Surrogate-model predictions

* GaSb [No. 216], interstitial vanadium diffusion, zinc-blende, doubly positive: ML-predicted r²SCAN migration barrier 1.23 eV
* BAs [F-43m], Mo on B moving with a neighbouring V_B in charge state +1, zinc-blende: surrogate r2SCAN long-range migration barrier 3.78 eV
* Si [Fd-3m], vacancy-mediated Ta diffusion, diamond-cubic, on Si's site, paired with a vacancy of Si, charge +1: surrogate r2SCAN migration barrier 2.05 eV
* AlAs [F-43m], vacancy-mediated Cl diffusion, zinc-blende, on As's site, paired with a vacancy of As, charge -1: ML-predicted HSE06 migration barrier 2.78 eV